In place of calculations or measurements, all entries below give a machine-learned model's estimate of what the named method would yield. Some random noise has been added.

Estimated r²SCAN interface segregation energy for an extra gold atom between lattice sites at the interface between Re and Si(111) (remark: an idealized interface): -1.73 eV.
[estimated r²SCAN] The best-site segregation energy (interface minus semiconductor interior) for tellurium on the Si sublattice placed at the LaSn3-on-Si(110) interface (remark: an idealized interface) is -2.89 eV.
In the estimated r²SCAN description of the ErS/Si(111) interface with interstitial vanadium (remark: an idealized interface), the minimum segregation energy (interface minus semiconductor interior, at the most favourable site) is -1.9 eV.
Result for interstitial aluminum at the interface of PdSi (MnP type) on Si(110) (remark: an idealized interface), estimated r²SCAN level, interface segregation energy (referenced to the dopant inside the semiconductor, negative if the best interface site attracts it): -1.99 eV.
For an extra vanadium atom between lattice sites sitting between the Re film and the Si(111) surface (remark: an idealized interface), we find the estimated r²SCAN dopant segregation energy (positive if the dopant prefers the semiconductor interior to every interface site) to be -2.3 eV.
As for substitutional germanium at the boundary between Si(110) and a film of EuSi2 (ThSi2 type) (remark: an idealized interface), the bulk-to-interface transfer energy (dopant energy at the best interface site minus that in the semiconductor) with estimated r²SCAN comes out at -0.6 eV.
Modelling one manganese atom in an interstitial position at the buried interface of TaV2-covered Si(110) (remark: an idealized interface) with estimated r²SCAN, one finds that the energy of segregation (dopant at the optimal interface site minus dopant in the semiconductor) is about -4.0 eV.
[estimated r²SCAN] The dopant segregation energy for the W5Si3 (W5Si3 type)/Si(111) heterointerface hosting an interstitial zirconium atom (remark: an idealized interface) is about -2.6 eV.
The estimated r²SCAN result for the interface segregation energy (referenced to the dopant inside the semiconductor, negative if the best interface site attracts it) of the Co_i defect placed at the Mo3Ge (A15)-on-Si(111) interface (remark: an idealized interface) is -2.6 eV.
Next is palladium at an interstitial site at the junction of Ti3Sb and SiGe(100) (remark: an idealized interface), where estimated r²SCAN puts the segregation energy per atom (most stable interface position minus a position inside the semiconductor) at -2.05 eV.
Estimated interface segregation energy (referenced to the dopant inside the semiconductor, negative if the best interface site attracts it) for a single titanium interstitial at the interface of ZrC on Si(110) (remark: an idealized interface) (estimated r²SCAN): -1.9 eV.
[estimated r²SCAN] The segregation energy per atom (most stable interface position minus a position inside the semiconductor) for the Li_i defect at the interface of Si(110) with an overlayer of Nb3Pt (remark: an idealized interface) is -0.3 eV.
We report the estimated r²SCAN interface segregation energy (referenced to the dopant inside the semiconductor, negative if the best interface site attracts it) for the Bi_Si substitutional defect sitting between the Ga0.7La0.3O1.5 film and the Si(100) surface (remark: an idealized interface; a learned potential made the glass) as -0.5 eV.
For interstitial carbon sitting between the Mo3Ga (relaxed from COD 4003990) film and the Si(111) surface (remark: an idealized interface), estimated r²SCAN gives the segregation energy (negative when the best interface site is more stable than a site inside the semiconductor) as -1.9 eV.
Q: What is the estimated r²SCAN interfacial segregation energy for an interstitial sulfur atom at the interface that Si(100) forms with Zn (hcp) (remark: an idealized interface)? A: -2.5 eV.
The estimated r²SCAN number for the segregation energy (minimum dopant energy over interface sites minus its energy within the semiconductor) of one molybdenum atom in an interstitial position at the interface of Si(100) with an overlayer of Sc0.8Y0.2O1.5 (remark: an idealized interface; a learned potential made the glass) is 0.48 eV.
For interstitial tungsten placed at the LaGe-on-Si(100) interface (remark: an idealized interface), the interface segregation energy (lowest-energy interface site minus semiconductor bulk site) expected from estimated r²SCAN is -1.7 eV.
Here the bulk-to-interface transfer energy (dopant energy at the best interface site minus that in the semiconductor) for boron occupying one Si site at the interface of SiGe(100) with an overlayer of TaRh3 (remark: an idealized interface) is given by estimated r²SCAN as -0.10 eV.
